Estimates from a network trained on simulations for possibly hypothetical materials (not simulated directly):

With ML-HSE06+D3, we obtain for AsTeCl (space group R3m, rhombohedral) (remark: without LO-TO splitting) a top zone-centre optical mode of 259 cm-1.

With ML-r2SCAN+U, we obtain for Mg2MnVO6 (space group P1) (remark: without LO-TO splitting) a top zone-centre optical mode of 750 cm-1.

With ML-r²SCAN, we obtain for Li$_2$Sn$_2$Se$_3$ (space group P2$_1$/c, monoclinic) (remark: without LO-TO splitting) a top zone-centre optical mode of 348 cm-1.

With ML-r²SCAN, we obtain for LaW2 (space group Fd-3m) (remark: without LO-TO splitting) a top zone-centre optical mode of 200 cm-1.

With ML-r2SCANh, we obtain for C$_4$H$_7$N$_3$O (space group P2$_1$/c, monoclinic) (remark: without LO-TO splitting) a top zone-centre optical mode of 3335 cm-1.

Calculations on C$_{10}$H$_9$BrRu (space group P2$_1$/m, monoclinic) with ML-r²SCAN (remark: without LO-TO splitting) yield a top zone-centre optical mode of 3134 cm-1.

Calculations on sodium aluminate (NaAlO$_2$) (space group R$\bar{3}$m, rhombohedral) with ML-r2SCANh (remark: without LO-TO splitting) yield a top zone-centre optical mode of 703 cm-1.

With ML-r2SCAN+rVV10, we obtain for KPrTe2 (space group R-3m) (remark: without LO-TO splitting) a top zone-centre optical mode of 149 cm-1.

With ML-r²SCAN, we obtain for Pt$_2$AgZn (space group P6$_3$/mmc, hexagonal) (remark: without LO-TO splitting) a top zone-centre optical mode of 215 cm-1.

Calculations on strontium tellurite (SrTeO$_3$) (space group Pnma, orthorhombic) with ML-r2SCAN+rVV10 (remark: without LO-TO splitting) yield a top zone-centre optical mode of 763 cm-1.

Calculations on Be$_3$Al$_2$N$_4$ (space group C2/c, monoclinic) with ML-r2SCANh (remark: without LO-TO splitting) yield a top zone-centre optical mode of 944 cm-1.

With ML-r²SCAN, we obtain for LaBiO3 (space group R-3) (remark: without LO-TO splitting) a top zone-centre optical mode of 559 cm-1.

With ML-r²SCAN, we obtain for Cs$_3$Ir$_2$H$_9$ (space group P6$_3$/mmc, hexagonal) (remark: without LO-TO splitting) a top zone-centre optical mode of 2174 cm-1.

With ML-r²SCAN, we obtain for ruthenium(II) bromide (RuBr$_2$) (space group P$\bar{3}$m1, trigonal) (remark: without LO-TO splitting) a top zone-centre optical mode of 225 cm-1.

Calculations on ordered Ba$_{1.5}$Sr$_{0.5}$LiAg$_3$Te$_4$ (space group P$\bar{1}$, triclinic) with ML-r2SCAN+rVV10 (remark: without LO-TO splitting) yield a top zone-centre optical mode of 260 cm-1.

With ML-r²SCAN, we obtain for MgAl$_4$N$_4$ (space group P4$_1$2$_1$2, tetragonal) (remark: without LO-TO splitting) a top zone-centre optical mode of 840 cm-1.

With ML-r2SCAN+rVV10, we obtain for Ga$_3$AsS$_3$ (space group Pc, monoclinic) (remark: without LO-TO splitting) a top zone-centre optical mode of 388 cm-1.

Calculations on Ce3MgAlS7 (space group P63) with ML-r2SCAN+rVV10 (remark: without LO-TO splitting) yield a top zone-centre optical mode of 487 cm-1.

Calculations on CrCd$_2$S$_6$ (space group C2/m, monoclinic) with ML-r2SCAN+rVV10 (remark: without LO-TO splitting) yield a top zone-centre optical mode of 447 cm-1.

Calculations on Be$_5$Te$_6$ (space group C2/m, monoclinic) with ML-r2SCAN+rVV10 (remark: without LO-TO splitting) yield a top zone-centre optical mode of 550 cm-1.

With ML-r²SCAN, we obtain for In(TeH3ON)2(HTeO2)3 (space group C2) (remark: without LO-TO splitting) a top zone-centre optical mode of 3769 cm-1.

With ML-r²SCAN, we obtain for K$_3$IrO$_4$ (space group I4/mmm, tetragonal) (remark: without LO-TO splitting) a top zone-centre optical mode of 745 cm-1.

Calculations on Bi$_3$InS$_6$ (space group P2$_1$/m, monoclinic) with ML-r2SCAN+rVV10 (remark: without LO-TO splitting) yield a top zone-centre optical mode of 317 cm-1.

With ML-r2SCAN+U+rVV10, we obtain for Rb$_3$Cr$_2$Br$_9$ (space group P6$_3$/mmc, hexagonal) (remark: without LO-TO splitting) a top zone-centre optical mode of 294 cm-1.